According to ML-r2SCAN+rVV10, VBa3PO8 in R-3m has an energy of formation of -3.12 eV per atom.
At the ML-DFT (r2SCAN) level, Pd3AgGaInF13 in P-31c (at 300 K) shows an isotopically pure lattice thermal conductivity of 1.53 W/(m K).
According to ML-DFT-PBEsol, TeO3 in Pbcn has an electronic permittivity of 4.70.
According to ML-DFT (r2SCAN), a dilute Co solute in W in Im-3m has a heat of solution from its element of 1.19 eV.
According to ML-r2SCAN+rVV10, the V_Al^× defect in ordered Ga0.5Al0.5As in P-4m2 (Al-rich) has a defect formation energy of 4.45 eV.
At the ML-r2SCAN with HSE06 band edges level, the Ge_S defect in GaAgS2 in I-42d (in the growth that favours it most) (remark: further charges may be stable) shows a formation energy with Fermi level in mid gap of 1.91 eV.
According to ML-r2SCAN+rVV10, amorphous germanium zinc yttrium oxide (Zn/(Ge+Zn+Y) = 0.3, Y/(Ge+Zn+Y) = 0.12) (remark: a learned potential made the glass) has a formation energy of -1.96 eV/atom.
According to ML-DFT (r2SCAN), GaF3 in Im-3 has an energy of formation of -2.87 eV per atom.
According to ML-DFT (r2SCAN), amorphous gallium magnesium tin oxide (Mg/(Ga+Mg+Sn) = 0.2, Sn/(Ga+Mg+Sn) = 0.07) (remark: a learned potential made the glass) has a static dielectric constant of 11.3.
According to ML-RPBE, a (001) slab of Zr4Au5Co2U2 in I4/mmm has an adsorption energy of H by RPBE of -0.02 eV.
According to ML-r2SCAN on a learned potential's paths, migration of the Y vacancy in Ga3InY3 in C2/m (path: the easiest) has a migration barrier of 1.59 eV.
At the ML-r2SCAN with hybrid band edges level, a film of Hf0.8Nb0.2O2.1 on 4H-SiC (remark: a learned potential made the glass; this method failed a lab check) shows an electron barrier of 0.31 eV.
According to ML-DFT (r2SCAN), Sr2AgGa in Pmna has a bulk modulus of 29.0 GPa.
At the ML-DFT (r2SCAN) level, Sn9Mg2Sr3 in Immm shows a plasma frequency of 3.91 eV.
At the ML-DFT (r2SCAN) level, the (100) surface of Hf3Ca2Bi2Si2 in P21/c shows a surface energy of 0.64 J/m².
According to ML-DFT (r2SCAN), the V_O^× defect in As2Nb3O12 in Pbcn (O-rich) has a defect formation energy of 1.58 eV.
According to ML-DFT (r2SCAN), a (0001) slab of Tc3Ge2N2 in R-3m has a work function of 5.26 eV.
According to ML-DFT (r2SCAN), AlAgGeSe4 in I-4 has a mean electron mass of 0.46 electron masses.
At the ML-r2SCAN+rVV10 with HSE06 band edges level, I41md TaP(001) on F-43m GaSb(110) (remark: this method failed a lab check) shows an electron barrier of 0.56 eV.
At the ML-r2SCAN+D3 level, amorphous Sb23Ga6Te55Se16 (remark: a learned potential made the glass) shows a formation energy of -0.07 eV/atom.
According to ML-r2SCAN+rVV10, a bilayer of Ta2PtSe6 (remark: this method failed a lab check) has a work of separation of 0.343 J/m².
At the ML-r2SCAN+rVV10 with HSE06 band edges level, 1L-PtSe2 supported on PdBi2 (remark: this method failed a lab check) shows an electron barrier of 0.56 eV.
According to ML-r2SCAN with HSE06 band edges, the Ba_Y defect in Y2BaSi3O10 in P21/m (in the growth that favours it most) (remark: further charges may be stable) has a formation energy with Fermi level in mid gap of 0.71 eV.
At the ML-hybrid DFT (HSE06) level, Fe2VGd2Pr2O11 in P1 (remark: 4f levels left out) shows a predicted band gap of 2.36 eV.
According to an ML model of a dielectric-dependent hybrid + spin-orbit coupling, the PbTiO3/SrSnxTi1−xO3 (x = 0.25) heterojunction grown on PbSnO3(001) (remark: this method failed a lab check) has an electron barrier from the first layer into the second of 0.23 eV.
At the ML-r2SCAN+rVV10 level, bilayer NaPo2H3O3 (remark: this method failed a lab check) shows a work of separation of 0.475 J/m².
According to ML-DFT (r2SCAN), Ga3NiNb in Cmmm (remark: without LO-TO splitting) has a top optical phonon of 308 cm⁻¹.
According to ML-r2SCAN+rVV10 with HSE06 band edges, the NaCl (110)/TeO2 (100) (P42/mbc) heterojunction has a valence offset (film less substrate) of -0.02 eV.
At the ML-r2SCAN+rVV10 level, the NiS (11-20)/TiIr3 (111) interface, coincidence cell 2 (remark: this method failed a lab check) shows a work of separation of 3.15 J/m².
According to ML-DFT (r2SCAN), Re2P/AlGaSb2 (110) has an interface energy of 1.24 J/m².
According to ML-r2SCAN with hybrid band edges, a film of Si2Ta2O9 on InP (remark: a learned potential made the glass; this method failed a lab check) has an electron barrier of 2.35 eV.
According to ML-r2SCAN with HSE06 band edges, the N_O defect in double perovskite TiMgLa2O6 (remark: further charges may be stable) has a transition level above valence band (0/-1) of 1.80 eV.